These calculated values have been blurred a little, so none is exact

[approximate HSE06] monoclinic HfO2, substitutional Ba on the Hf sublattice paired with S substituting for O (remark: the host may rearrange around Ba_Hf(0)): neutral complex dissociation energy = 3.33 eV